Estimated by a model fitted to DFT

Formula	Space group	System	Theory	Remark	Result
low quartz (silicon(IV) oxide)	-	O interstitial complexed with a F-for-O substitution (O_i–F_O)	ML-DFT-HSE06	-	binding energy (positive if they attract) (F_O(+1) + O_i(-2) → F_O–O_i(-1)) 5.5 eV
monoclinic zirconium(IV) oxide	P21/c, no. 14	vacancy-mediated As diffusion on the O sublattice, 1+ charge state	ML-DFT-HSE06	-	migration barrier 2.68 eV
cubic diindium trioxide	-	Sc-for-In substitution complexed with a Ge-for-In substitution (Sc_In–Ge_In)	surrogate DFT-HSE06	shallow levels aren't counted	transition level below conduction band (+2/+1) 2.36 eV
3C-carborundum	-	vanadium-for-Si substitution complexed with a B-for-C substitution	ML-predicted DFT-HSE06	shallow levels aren't counted	transition level below conduction band (0/-1) 0.23 eV
HfO2	Pca21	Mg on Hf's site next to W on Hf's site	ML-DFT-HSE06	-	binding energy (positive if they attract) (Mg_Hf(-2) + W_Hf(+2) → Mg_Hf–W_Hf(0)) 0.98 eV
aluminium arsenide	-	vacancy-mediated P diffusion on the As sublattice, 3+ charge state	surrogate DFT-r2SCAN	-	migration barrier 2.11 eV
beta-Ga2O3	C2/m	Si on O's site next to interstitial Li	ML-predicted DFT-HSE06	-	binding energy (positive if they attract) (between neutral defects) 1.19 eV
cubic yttrium sesquioxide	-	Sr-for-Y substitution complexed with a Ni-for-Y substitution (Sr_Y–Ni_Y)	surrogate DFT-HSE06	-	binding energy (positive if they attract) (Ni_Y(+1) + Sr_Y(0) → Ni_Y–Sr_Y(+1)) 0.76 eV
germanium	-	vacancy-mediated vanadium diffusion on the Ge sublattice, 2+ charge state	ML-DFT-r2SCAN	-	migration barrier 1.39 eV
carbon	Fd-3m, no. 227	C interstitial complexed with a substitutional O impurity (C_i–O_C)	surrogate DFT-HSE06	shallow levels aren't counted	transition level above valence band (-1/-2) 5.13 eV
c-boron monoarsenide	-	Sc-for-B substitution complexed with antisite As on the B sublattice (Sc_B–As_B)	estimated DFT-HSE06	-	binding energy (positive if they attract) (between neutral defects) 0.12 eV
sinoite (disilicon dinitride oxide)	-	K-for-Si substitution complexed with an Al-for-Si substitution (K_Si–Al_Si)	surrogate DFT-HSE06	-	binding energy (positive if they attract) (Fermi level at the valence band's top) 1.07 eV
indium gallium zinc oxide	P2/m, no. 10	missing In atom complexed with a Ba-for-Ga substitution (v_In–Ba_Ga), compositionally ordered alloy	surrogate DFT-HSE06	shallow levels aren't counted	transition level above valence band (-2/-3) 2 eV
anatase titanium(IV) oxide	I41/amd, no. 141	Cu interstitial complexed with a Se-for-O substitution (Cu_i–Se_O)	surrogate DFT-HSE06	shallow levels aren't counted	transition level below conduction band (+2/+1) 1.64 eV
wurtzite beryllium monoxide	-	Si-for-Be substitution complexed with a Sc-for-Be substitution (Si_Be–Sc_Be)	ML-predicted DFT-HSE06	-	binding energy (positive if they attract) (Fermi level at mid-gap) -1.46 eV
β-trisilicon tetranitride	-	K interstitial complexed with an As-for-Si substitution (K_i–As_Si)	surrogate DFT-HSE06	-	binding energy (positive if they attract) (Fermi level at the valence band's top) -0.58 eV